Estimated by a model fitted to DFT

AuZn(111) (Pm-3m) deposited on PtAl(111) (P2$_1$3) / ML-estimated r2SCAN+rVV10 / work of separation 2.89 J/m2
TmIn$_3$(100) (Pm-3m) deposited on TiSi(001) (Pnma) / ML-estimated r2SCAN+rVV10 / work of separation 2.18 J/m2
Im-3m Ta(100) on I41/amd ThCl4(101) / ML-estimated r2SCAN+rVV10 (remark: this method failed a lab check: work of separation) / work of separation 1.01 J/m2
R-3m PdCoO2(01-15) on Fd-3m LaRh2(111) / ML-estimated r2SCAN+rVV10 / work of separation 3 J/m2
BeO(0001)B (P6$_3$mc) deposited on MgB$_9$N(0001) (R-3m) / ML-estimated r2SCAN+rVV10 / work of separation 2.04 J/m2
LaMg$_2$(111) (Fd-3m) deposited on NiMnSb(111) (F-43m) / ML-estimated r2SCAN+rVV10 / work of separation 2.27 J/m2
BaPd(010) (Cmcm) deposited on YH$_2$(111) (Fm-3m) / ML-estimated r2SCAN+rVV10 / work of separation 0.67 J/m2
RuAl(100) (Pm-3m) deposited on Cr(111) (Im-3m) / ML-estimated r2SCAN+rVV10 / work of separation 6.25 J/m2